ML estimates for real and hypothetical materials:

Q: What does ML-r²SCAN+rVV10 with HSE06 band edges give for the Cm InGa3N4(010) [wurtzite (11-20)]/P4/nmm PrSF(001) heterointerface (remark: 4f levels left out)?
A: The valence offset (film less substrate) is 0.27 eV.

Q: What does ML-r²SCAN+rVV10 give for bilayer OsTe2I2 (remark: this method failed a lab check)?
A: The work of separation is 0.280 J/m².

Q: What does ML-r²SCAN+rVV10 give for LiTlBr4(0 0 1) [#14]?
A: The surface energy is 0.14 J/m2.

Task: estimate the ML-DFT (r2SCAN) result for Ge2O3 [#148] (temperature: 300).
Answer: mean lattice thermal conductivity with one isotope of each element at 300 K by the Boltzmann equation in r2SCAN 27.1 W/(m K)

Q: What does ML-DFT (r2SCAN) give for YNiSn4PdRh2 [#21]?
A: The plasma frequency is 4.11 eV.

Task: estimate the ML-r²SCAN+rVV10 result for B0.51Ti0.29Al0.2O1.645 glass (remark: a learned potential made the glass).
Answer: Young's modulus 72 GPa

Q: What does ML-DFT (r2SCAN) give for Mg4RhPt [#12]?
A: The predicted band gap is 0.00 eV.

Q: What does ML-DFT (r2SCAN) give for Rb2ZnH4(0 0 1) [#62]?
A: The ionization energy is 4.29 eV.

Task: estimate the ML-BEEF-vdW, on RPBE's structures result for Y2WMoSi2C(0 1 0) [#8].
Answer: adsorption energy of OH by BEEF-vdW -2.13 eV

Q: What does ML-DFT (r2SCAN) give for Ni3Sn2S2 [#4]?
A: The bulk modulus is 95 GPa.

Task: estimate the ML-r²SCAN+rVV10 result for Ti0.66Ta0.34O2.17 glass (remark: a learned potential made the glass).
Answer: density 5.50 g/cm³

Q: What does ML-r²SCAN+rVV10 give for ZnBaOxNy glass (Zn:Ba = 75:25, O:N = 61:39) (remark: a learned potential made the glass)?
A: The Young's modulus is 64 GPa.

Q: What does ML-r²SCAN+rVV10 give for yttrium monosilicide (010) with a strontium(001) overlayer (remark: this method failed a lab check)?
A: The work of separation is 0.99 J/m².

Q: What does ML-r²SCAN+rVV10 give for Zr0.19Sb0.16Te0.34S0.31 glass (remark: a learned potential made the glass)?
A: The Young's modulus is 27.8 GPa.

Q: What does ML-r²SCAN+rVV10 give for amorphous Sn39Zn32Ge22In7 oxide (remark: a learned potential made the glass)?
A: The formation energy is -1.70 eV/atom.

Task: estimate the ML-r²SCAN+rVV10 result for a two-layer TaSe3 slab (remark: this method failed a lab check).
Answer: work of separation 0.381 J/m²

Q: What does an ML model of a dielectric-dependent hybrid with spin–orbit coupling give for the interface of PbZr0.75Ti0.25O3 with calcium zirconate, pseudomorphic on BaSnO3(001) (remark: this method failed a lab check)?
A: The electron barrier from the first layer into the second is 1.53 eV.

Q: What does ML-DFT (r2SCAN) give for NbRh4Ga3 [#51]?
A: The predicted band gap is 0.00 eV.

Q: What does ML-DFT (r2SCAN) give for Ti2RhZn3 [#194]?
A: The bulk modulus is 142 GPa.

Q: What does ML-DFT (r2SCAN) give for Be2Ni2GeN4 [#137]?
A: The predicted band gap is 0.28 eV.

Task: estimate the ML-DFT (r2SCAN) result for Co at infinite dilution in fcc Pt.
Answer: heat of solution from its element -0.65 eV

Task: estimate the ML-r²SCAN+U result for NdMnNbSbClO7 [P212121] (remark: without LO-TO splitting).
Answer: highest zone-center phonon frequency 844 cm-1

Task: estimate the ML-r²SCAN+rVV10 result for monolayer MoSe2 on Pb(100).
Answer: unrelaxed work of separation 0.38 J/m²

Task: estimate the ML-DFT (r2SCAN) result for Ni8MoPd8RuRh4 [#164].
Answer: predicted band gap 0.00 eV

Q: What does ML-r²SCAN+rVV10 with HSE06 band edges give for Sb on Te's site in Mg3HgTe4 [P-43m] (in the growth that favours it most) (remark: further charges may be stable)?
A: The formation energy with Fermi level in mid gap is 1.64 eV.

Q: What does ML-r²SCAN+rVV10 give for a neutral vacant tellurium site in ZnGa4As4Te [#160] (Te-rich)?
A: The formation energy is 2.32 eV.

Task: estimate the ML-r²SCAN+U result for RbLa4NiO8(0 6 1) [#65] (from the bulk band edges).
Answer: ionization energy 4.67 eV

Task: estimate the ML-HSE06 with spin–orbit coupling result for Al0.6875Ga0.3125Sb/InP on AlAs0.25Sb0.75(110) (remark: this method failed a lab check).
Answer: hole barrier from the first layer into the second 0.76 eV

Task: estimate the ML-r²SCAN+rVV10 result for CaAgScCl6 [P-31c].
Answer: hole mass 3.12 m_e

Q: What does ML-r²SCAN+rVV10 give for Tl2PtAs4S8 [P-1]?
A: The shear modulus is 9.3 GPa.

Task: estimate the ML-DFT (r2SCAN) result for Ra3ZnO4 [#130].
Answer: formation energy -2.32 eV/atom

Q: What does ML-r²SCAN+rVV10 with HSE06 band edges give for lithium niobate (11−20) with a gallium(010) overlayer?
A: The electron barrier is 0.65 eV.